Surrogate-model predictions for materials that may not exist (not simulated directly).

C11H9ClSb2 (P-1, #2) by ML-r²SCAN+rVV10 => hole mass 4.3 m_e
ClGeLa (P4/nmm, #129) by ML-DFT (r2SCAN) => predicted band gap 0.00 eV
sodium zirconium chloride (Na2ZrCl6) (R-3, #148) by ML-r²SCAN+rVV10 => electron effective mass 5.6 m_e
HfRh4SbSc3Te3 (P-43m, #215) by ML-r²SCAN+rVV10 => formation energy -1.15 eV/atom
a-HfSiO4 covered by Bi3Si by ML-DFT (r2SCAN) (remark: a learned potential made the glass; this method failed a lab check) => effective work function 4.38 eV
NiMoN2 (P63/mmc), neutral Ni vacancy, Ni-rich by ML-DFT (r2SCAN) => formation energy 0.64 eV
monolayer GaS contacted by Rh (110) by ML-r²SCAN+rVV10 => unrelaxed work of separation 1.44 J/m²
intermetallic Y6Er4Ga10Ag5 (P4/mmm, #123) by ML-r²SCAN+rVV10 => shear modulus 43.2 GPa
amorphous (Al2O3)0.598(CaO)0.291(La2O3)0.111 by ML-r²SCAN+rVV10 (remark: a learned potential made the glass) => Young's modulus 108 GPa
Mg2O2SZn (Cmc2_1, #36), zinc-site tellurium (Te(Zn)) by ML-r²SCAN with HSE06 band edges (remark: further charges may be stable) => transition level above valence band (0/-1) 3.08 eV
cesium rubidium potassium fluoride (Cs2RbKF4) (P2/m, #10) by ML-r²SCAN+U => hole mass 3.5 m_e
BiCoCuO6 (P1, #1) by ML-hybrid DFT (HSE06) => electronic permittivity 8.1
Al4S2SeSn (P2/m, #10) by ML-r²SCAN+rVV10 => plasma frequency 3.83 eV
indium magnesium oxide (In3MgO) (Pm-3m, #221) by ML-DFT (r2SCAN) => resistivity at 300 K 23.8 μΩ cm
Tm2PbSi (I41/amd), (001) surface by ML-r²SCAN+rVV10 => work function 4.24 eV
Ta (110)/B-ended TiB2 (0001) by ML-r²SCAN+rVV10 (remark: this method failed a lab check) => work of separation 6.57 J/m²
Eu8In3LaP2Rh (R-3m, #166) by ML-r²SCAN+rVV10 => shear modulus 22.1 GPa
intermetallic MgRh3 (R-3m, #166) by ML-DFT (r2SCAN) (remark: without LO-TO splitting) => highest zone-center phonon 280 cm-1
B5H9 (P-4b2) by ML-r²SCAN+rVV10 => electron effective mass 1.61 m_e
CuZn (110)/rutile-structured TiO2 (101) by ML-r²SCAN+rVV10 with HSE06 band edges => electron barrier 0.41 eV
Br2CY2 (R-3m, #166) by ML-r²SCAN and r²SCAN+rVV10 => static dielectric constant 23.8
CuOSi (P-1, #2) by ML-r²SCAN, quasi-harmonic to first order => mean linear thermal expansion at 300 K by r2SCAN 9.7 10⁻⁶/K
amorphous Si86Sr10Mg4 oxide by ML-DFT (r2SCAN) (remark: a learned potential made the glass) => predicted gap with tail states 4.48 eV
monolayer PtTe2 contacted by Mo (111) by ML-r²SCAN+rVV10 with HSE06 band edges (remark: this method failed a lab check) => electron barrier 1.14 eV